Within ML-r²SCAN+rVV10, the CaAg(111) (Cmcm)/SrTiO3(100) (Pm-3m) interface (remark: this method failed a lab check) is found to have a work of separation W_sep of 1.91 J/m^2.
Within ML-r²SCAN+rVV10, without spin-orbit coupling, averaged at 300 K, over all directions, C10H6CrO5 [P-1] is found to have an average effective mass of holes of 30.2 m0.
GaAs/GaAs0.9375P0.0625 on In0.125Al0.875As(001) was studied in ML-HSE06 + spin-orbit coupling (remark: this method failed a lab check), where its CBO (second layer relative to the first layer) equals 0.03 eV.
Within ML-DFT (r2SCAN), Cu3Ga4O9(110) [#35] is found to have a VBM depth below vacuum of 5.97 eV.
LaPbIO3(001) [#5] (from the bulk band edges) was studied in ML-hybrid DFT (HSE06), where its VBM depth below vacuum equals 6.69 eV.
Ba migration by the vacancy mechanism in Ba2La3Y3Te8 [P63/mmc] (path: the easiest) was studied in ML-r²SCAN+rVV10 on a learned potential's paths, where its activation energy for migration equals 1.33 eV.
Within ML-r²SCAN+rVV10, Cs2Sc2HfTe6 [#12] is found to have an estimated band gap of 0.81 eV.
PbTi on amorphous HfO2 with 2 O/nm² between them was studied in ML-DFT (r2SCAN) (remark: a learned potential made the glass; this method failed a lab check), where its EWF equals 3.80 eV.
Al4Si3(10-14) [#166] was studied in ML-DFT (r2SCAN), where its vacuum work function equals 4.25 eV.
Within ML-r²SCAN+rVV10, Rb2PdBr5F [#107] is found to have an electron effective mass of 0.50 m0.
Within ML-DFT (r2SCAN), Fr2B12Cl12 [#5] is found to have an electron effective mass of 1.08 m0.
Sr5Si3 in contact with diamond(110) was studied in ML-DFT (r2SCAN), where its interfacial energy per unit area (γ_int) equals 3.91 J/m^2.
An oxygen vacancy (VO) in calcium ferrite [#63] was studied in ML-DD-RSH-CAM (remark: further charges may be stable), where its E(+/0) - E_VBM equals 3.51 eV.
Within an ML model of the study of adsorption in HSE06+D4 (starting from r²SCAN's structures), C15H18N2O5(100) [#2] is found to have a HSE06-D4 adsorption energy of CO of -0.21 eV.
Within ML-r²SCAN with hybrid band edges, the a-Hf0.6Er0.4O1.8/GaN interface (remark: a learned potential made the glass; this method failed a lab check; 4f levels left out) is found to have an electron injection barrier of 1.76 eV.
Within ML-r²SCAN+rVV10 with HSE06 band edges, a Rh(111) coating on LaScO3(100) (orthorhombic perovskite structure) is found to have an E_c − E_F at the interface of 2.76 eV.
Within ML-r²SCAN+rVV10 with HSE06 band edges, Mo2GaC(10-10) (P6_3/mmc) deposited on K3As(0001) (P6_3/mmc), fit 2 (remark: this method failed a lab check) is found to have an E_c − E_F at the interface of -0.04 eV.
Within ML-hybrid DFT (HSE06), a nitrogen substitutional on sulfur (NS) in Tm4Se3S3 [#199] (remark: further charges may be stable; 4f levels left out) is found to have an E(0/−) - E_VBM of 0.35 eV.
Hf2Co3Si [#123] was studied in ML-DFT (PBEsol), where its electrical resistivity at 300 K equals 27.4 micro-ohm cm.
C24H26I2Gd2 [#2] was studied in ML-r²SCAN+rVV10, where its effective mass of a hole (m*_h) equals 6.4 m0.
P-3m1 BaMg2Sb2(10-11) on Cc BiScO3(010) was studied in ML-r²SCAN+rVV10 with HSE06 band edges, where its VBO (film relative to the substrate) equals 2.88 eV.
The (201) surface of BiGa2Se4 [P4/nnc] was studied in ML-r²SCAN+rVV10, where its VBM depth below vacuum equals 5.82 eV.
Within ML-DFT (r2SCAN), Ir4V9 [#166] is found to have a modulus of elasticity in shear of 124 GPa.
SmYFe6 [#148] was studied in ML-DFT (r2SCAN), where its plasma frequency equals 2.95 eV.
the SnO(001) (P4/nmm)/RbTmO2(10-14) (R-3m) interface was studied in ML-r²SCAN+rVV10 with HSE06 band edges (remark: 4f levels left out), where its VBO (film relative to the substrate) equals 1.08 eV.
Within ML-DFT (r2SCAN), ScFeAl5 [#123] is found to have a formation energy from the elements of -0.34 eV atom⁻¹.
Within ML-DFT (r2SCAN), Zr2PdZn [#11] is found to have a bulk modulus B of 124 GPa.
KPaVO5 [#15] was studied in ML-DFT (r2SCAN), where its modulus of elasticity in shear equals 29.0 GPa.
Within ML-r²SCAN+rVV10 with HSE06 band edges, the NaI(100) (Fm-3m)/AcOBr(001) (P4/nmm) interface is found to have a VBO (film relative to the substrate) of 1.13 eV.
Re3B on CdZnTe2(110) was studied in ML-r²SCAN with HSE06 band edges (remark: this method failed a lab check), where its E_c − E_F at the interface equals 0.37 eV.
amorphous SiO2/HfO2 with an oxide layer of 50% Y and 50% V was studied in ML-DFT (r2SCAN) (remark: a learned potential made the glass; this method failed a lab check; the HfO2 is largely crystalline), where its Vth change equals -0.239 V.
A neutral cadmium vacancy (VCd) in K6CdTe4 [#186] (Cd-rich) was studied in ML-r²SCAN+rVV10, where its formation energy E_f equals 2.73 eV.